Al3Sc(111) coating on Zr-terminated CaZrO3(010) by ML-r2SCAN+rVV10 with HSE06 band edges -> electron barrier 1.63 eV
PbLaO2F [No. 156] by ML-DFT-HSE06 -> estimated band gap 4.03 eV
NaScW3O8 [P3m1], Na vacancy by ML-DFT-HSE06 (remark: further charges may be stable) -> transition level above valence band (0/-1) 0.58 eV
Ba3Sb2O6 [C2/m], (111) surface by ML-DFT-r2SCAN -> ionization energy 3.61 eV
Ag3GdF6 [No. 132] by ML-DFT-r2SCAN -> electronic permittivity by r2SCAN 2.91
amorphous Te47Zr25Bi22Ga6 oxide by ML-DFT-r2SCAN (remark: a learned potential made the glass) -> static dielectric constant 19.8
Ba8ZrTi7O24 [No. 107], neutral vacant barium site, barium-rich environment by ML-DFT-r2SCAN -> formation energy 9.25 eV
Y2Al15Ga2 [No. 166] by ML-DFT-r2SCAN -> bulk modulus 82 GPa
H4Ga3Si3O12Cl [P-43n] by ML-DFT-r2SCAN -> shear modulus 25.9 GPa
YTi3Zn2(210) slab [No. 62] by ML-DFT-r2SCAN -> work function 3.73 eV
Ca2Sc3CrAg2S9 [P-1], (010) surface by ML-r2SCAN+rVV10 -> ionization energy 5.44 eV
InP0.0625As0.9375–Al0.9375In0.0625As heterointerface, (001) orientation, at the in-plane lattice constant of AlP0.25Sb0.75 by ML-HSE06+SOC (remark: this method failed a lab check) -> hole barrier from the first layer into the second 0.31 eV
ZrGeF6 [No. 13] by ML-PBE0 -> formation energy -3.26 eV/atom
K2SiCl6(100) slab [No. 128], from the bulk band edges by ML-DFT-HSE06 -> ionization energy 7.29 eV
LaNiAl4Ge2 [No. 166] by ML-DFT-r2SCAN -> shear modulus 61 GPa
Sn0.0625Ge0.9375–Si heterointerface, (001) orientation, at the in-plane lattice constant of Si0.75Ge0.25 by ML-HSE06+SOC (remark: this method failed a lab check) -> electron barrier from the first layer into the second -0.50 eV
largely disordered Al3Cu electrode on HfO2 by ML-DFT-r2SCAN (remark: a learned potential made the glass) -> unrelaxed work of separation 2.13 J/m²
Mg3CdHg2Se4S2 [No. 148] by ML-DFT-r2SCAN -> mean lattice thermal conductivity with one isotope of each element at 300 K by the Boltzmann equation in r2SCAN 1.15 W/(m K)
Co(0001) coating on brookite-structured TiO2(001) by ML-r2SCAN+rVV10 with HSE06 band edges -> electron barrier 0.63 eV
Ca5In2S8 [P-3m1], (10-11) surface by an ML model of the study of adsorption in HSE06 (starting from r2SCAN's structures) -> adsorption energy of H by HSE06 0.51 eV
B [Fd-3m], (100) surface, from the bulk band edges by ML-DFT-HSE06 -> ionization energy 5.66 eV
Ga(010) coating on YB6(111) by ML-r2SCAN+rVV10 (remark: this method failed a lab check) -> work of separation 1.40 J/m²
amorphous Ga1O1.09In0.27 on GaN by ML-r2SCAN with hybrid band edges (remark: a learned potential made the glass; this method failed a lab check) -> electron barrier -0.66 eV
BaSnV2O7(010) slab [No. 62], from the bulk band edges by ML-DFT-r2SCAN -> ionization energy 5.80 eV